Surrogate-model predictions

Task: estimate the ML-r2SCAN+rVV10 result for a ScNi₂ (100)/V₃Sb (100) junction.
Answer: ideal work of separation 4.39 J m-2